Surrogate-model predictions

HfO2 (space group Pca21), Cu on Hf's site next to Li on Hf's site
functional: ML-predicted HSE06 hybrid DFT
binding energy (positive if they attract) (Fermi level at the host's own trapped hole's level): 0.69 eV

cubic ZnS, (Mn_Zn–Cr_i) defect complex
functional: estimated HSE06 hybrid DFT
binding energy (positive if they attract) (between neutral defects): 0.81 eV

CaF2 (space group Fm-3m), Be on Ca's site next to a vacancy of F
functional: ML-predicted HSE06 hybrid DFT
binding energy (positive if they attract) (Be_Ca(0) + v_F(-1) → Be_Ca–v_F(-1)): 0.98 eV

diamond cubic Si, (Pd_Si–Mn_i) defect complex
functional: surrogate HSE06 hybrid DFT
binding energy (positive if they attract) (Pd_Si(0) + Mn_i(+1) → Pd_Si–Mn_i(+1)): 1.29 eV

β-Si3N4 (space group P63/m, hexagonal), migration of the tellurium interstitial, neutral
functional: surrogate r2SCAN meta-GGA
migration barrier: 0.22 eV

β-Ga2O3 (space group C2/m, monoclinic), (Cu_Ga–Na_i) defect complex
functional: ML-HSE06 hybrid DFT
remark: shallow levels aren't counted
transition level above valence band (+1/0): 1.26 eV

zinc-blende InP (space group F-43m), Ge on In's site next to S on P's site
functional: ML-predicted HSE06 hybrid DFT
remark: shallow levels aren't counted
transition level above valence band (+2/0): 1.19 eV

LaAlO3 (space group R-3c), Pt migration by the interstitial mechanism, rhombohedral, charge +2
functional: ML-predicted HSE06 hybrid DFT
migration barrier: 2.53 eV

C (space group Fd-3m, cubic), (Bi_C–O_C) defect complex
functional: surrogate HSE06 hybrid DFT
remark: shallow levels aren't counted
transition level above valence band (+1/0): 2.57 eV

zinc-blende GaAs, (Al_Ga–Ga_As) defect complex
functional: ML-predicted HSE06 hybrid DFT
binding energy (positive if they attract) (between neutral defects): 0.23 eV

zinc-blende GaP, (Cu_Ga–Ta_Ga) defect complex
functional: estimated HSE06 hybrid DFT
remark: shallow levels aren't counted
transition level below conduction band (0/-1): 0.8 eV

bulk 2H-MoS2 (space group P63/mmc, hexagonal), migration of the hydrogen interstitial, -1 charge state
functional: ML-predicted r2SCAN meta-GGA
migration barrier: 0.77 eV

wurtzite AlN (space group P63mc, hexagonal), (Si_Al–Mn_i) defect complex
functional: ML-predicted HSE06 hybrid DFT
binding energy (positive if they attract) (Si_Al(-1) + Mn_i(0) → Si_Al–Mn_i(-1)): 1.6 eV

InGaZnO4 (space group P2/m, monoclinic), (Be_Ga–Ga_Zn) defect complex, long-range-ordered alloy
functional: surrogate HSE06 hybrid DFT
remark: shallow levels aren't counted
transition level above valence band (+1/0): 0.4 eV

HfZrO4 (space group Pc, monoclinic), (Sr_Hf–Zr_O) defect complex, long-range-ordered alloy
functional: ML-HSE06 hybrid DFT
binding energy (positive if they attract) (between neutral defects): 6.45 eV

4H-SiC (space group P63mc, hexagonal), (Bi_C–S_C) defect complex
functional: surrogate HSE06 hybrid DFT
binding energy (positive if they attract) (Bi_C(-1) + S_C(0) → Bi_C–S_C(-1)): 0.38 eV

cuprite Cu2O (space group Pn-3m, cubic), migration of the zirconium interstitial, +2 charge state
functional: estimated HSE06 hybrid DFT
migration barrier: 0.71 eV

wurtzite GaN (space group P63mc, hexagonal), (Cd_Ga–Fe_i) defect complex
functional: ML-predicted HSE06 hybrid DFT
binding energy (positive if they attract) (Cd_Ga(-1) + Fe_i(0) → Cd_Ga–Fe_i(-1)): 0.3 eV

BeO (space group P63mc), Ba migration by the interstitial mechanism, wurtzite, charge +2
functional: ML-estimated r2SCAN meta-GGA
migration barrier: 1.92 eV

bixbyite In2O3 (space group Ia-3), In on O's site next to a vacancy of O
functional: estimated HSE06 hybrid DFT
binding energy (positive if they attract) (In_O(+5) + v_O(+2) → In_O–v_O(+7)): -1.97 eV

hexagonal GeO2, (As_Ge–Mg_Ge) defect complex
functional: surrogate HSE06 hybrid DFT
binding energy (positive if they attract) (As_Ge(+1) + Mg_Ge(-1) → As_Ge–Mg_Ge(0)): 1.33 eV

monoclinic ZrO2 (space group P21/c), Na on Zr's site next to Si on Zr's site
functional: estimated HSE06 hybrid DFT
remark: shallow levels aren't counted
transition level above valence band (-1/-3): 1.83 eV

Sc2O3 (space group Ia-3), Ta migration by the interstitial mechanism, bixbyite, charge +2
functional: ML-predicted r2SCAN meta-GGA
migration barrier: 2.44 eV

α-quartz SiO2 (space group P3221, trigonal), (K_i–Na_i) defect complex
functional: surrogate HSE06 hybrid DFT
binding energy (positive if they attract) (K_i(-1) + Na_i(+1) → K_i–Na_i(0)): 1.94 eV